Properties predicted by machine learning (not simulated directly).

| compound | functional | remark | valence band offset (InAs relative to In0.1875Al0.8125As0.4375Sb0.5625) [eV] |
|---|---|---|---|
| InAs/In0.1875Al0.8125As0.4375Sb0.5625 on InP(001) | ML-HSE06 with spin–orbit coupling | this method failed a lab check | -0.06 |